Values estimated by a neural network for known or invented materials:

When the Au(111) (Fm-3m)/Cs2PbCl6(110) (Fm-3m) interface is calculated with ML-r2SCAN+rVV10 (remark: this method failed a lab check), the work of separation is 0.53 J/m².

When the La(100) (Fm-3m)/RbO(011) (Immm) interface is calculated with ML-r2SCAN+rVV10 (remark: this method failed a lab check), the work of separation is 0.60 J/m².

When the Ir(100) (Fm-3m)/Na3As(0001) (P63/mmc) interface is calculated with ML-r2SCAN+rVV10 (remark: this method failed a lab check), the work of separation is 1.70 J/m².

We ran ML-r2SCAN+rVV10 on the Sr3SiO5(101) (P4/ncc)/RbSmS2(10-14) (R-3m) interface (remark: this method failed a lab check) and found that its work of separation is 0.91 J/m².